Estimated by a model fitted to DFT

ML-r2SCAN+rVV10 predicts that a WSi2(001)/Rb2ZnCl4(001) junction (remark: this method failed a lab check: work of separation) has a work of separation of 0.4 J/m².
ML-r2SCAN+rVV10 gives a HfC(100)/Ca2SiO4(100) junction (remark: this method failed a lab check: work of separation) a work of separation of 1.03 J/m².